A fitted model's guesses for real and hypothetical materials (not first-principles results)

Formula & Space group & Functional & Remark & Pressure derivative of the band gap [meV/GPa] \\
\hline
NH4Sn(HPO4)F & Pnma & ML-r2SCAN+rVV10 & - & -70 \\
Pb$_8$O$_5$(PO$_4$)$_2$ & #2 & ML-r2SCAN+rVV10 & - & -35 \\
LaCuMgSe$_3$ & #11 & ML-r2SCAN+rVV10 & - & -13 \\
CdMoS$_2$(PS$_4$) & #14 & ML-r2SCAN+U & - & -33 \\
Pb$_4$IF$_7$ & #63 & ML-r2SCAN & - & 3 \\
ZnSmTi(PO$_4$)$_3$ & #1 & ML-r2SCAN+U & 4f levels left out & 26 \\
C$_8$H$_{11}$NO$_7$ & #2 & ML-r2SCAN+rVV10 & - & -77 \\
Ir3VTe2Se2 & Cmm2 & ML-r2SCAN+rVV10 & - & -16 \\
Y$_4$As$_2$S$_3$ & #10 & ML-r2SCAN+rVV10 & - & -53 \\
MgAu$_2$O$_4$ & #141 & ML-r2SCAN & - & -11 \\
Li8NbO6 & R3 & ML-r2SCAN+rVV10 & - & -10 \\
YCu$_2$ScS$_4$ & #15 & ML-r2SCAN & - & -25 \\